ML-DFT-r2SCAN predicts that a (1 1 1)-oriented surface of cubic TbRh₃B in Pm3̄m, cubic has a vacuum work function of 4.51 eV.

ML-DFT-r2SCAN predicts that triclinic ordered K₂.₂₅Na₀.₇₅Zr₁.₅Ti₀.₅NpS₆ in P1, triclinic has a plasma frequency of 0.46 eV.